Properties predicted by machine learning for known or invented materials (not simulated directly).

Task: estimate the ML-r2SCAN+rVV10 result for a dilute Ru impurity in carbon (space group No. 194).
Answer: dissolution energy from the elemental solute 5.32 eV

Task: estimate the ML-r2SCAN result for a dilute Cu impurity in bcc niobium.
Answer: dissolution energy from the elemental solute 0.46 eV

Q: What does ML-r2SCAN+rVV10 give for a dilute Cr impurity in mercury (space group No. 12)?
A: The dissolution energy from the elemental solute is 0.90 eV.

Q: What does ML-r2SCAN give for a dilute Zr impurity in chromium (space group No. 229)?
A: The dissolution energy from the elemental solute is 1.79 eV.